Estimates for ideal, clean interfaces

B1 HoAs(100)/body-centered cubic Nb(111) / ML-predicted r2SCAN+rVV10 / work of separation: 2.33 J/m²